Neural-network predictions (not simulated directly):

With ML-r2SCAN with HSE06's shift, we obtain for 23.5Nb2O5–48.1GeO2–28.4WO3 glass (mol%) (remark: a learned potential made the glass; this method failed a lab check) an estimated Tauc bandgap Eg of 4.28 eV. With ML-r2SCAN, we obtain for La6In2GeS14 in P3 an electron band mass of 1.27 m_e. With ML-HSE06, we obtain for amorphous Mg61Ge39 oxynitride with 39% N (remark: a learned potential made the glass) an estimated gap with tail states of 3.45 eV. With ML-r2SCAN, we obtain for 43.3Al2O3–50.7SiO2–6La2O3 glass (mol%) (remark: a learned potential made the glass) an estimated gap with tail states of 4.25 eV. Calculations on a (01-18)-oriented surface of Sc2CuSi3 in R-3m with ML-r2SCAN+rVV10 yield a workfunction of 4.21 eV. Calculations on NiAs-type RhTe(10-10)/rhombohedral LaCuO2(01-12) with ML-r2SCAN+rVV10 with HSE06 band edges (remark: this method failed a lab check) yield an electron barrier height of 2.59 eV. Calculations on a (012)-oriented surface of CaYZn4 in Immm with ML-r2SCAN yield a surface energy γ of 1.04 J m-2. With an ML model of a dielectric-dependent hybrid with spin–orbit coupling, we obtain for the Ba0.5Sr0.5HfO3/CaZrO3 interface on a (001) SrZr0.25Hf0.75O3 substrate (remark: this method failed a lab check) a VBO (Ba0.5Sr0.5HfO3 − CaZrO3) of -0.05 eV.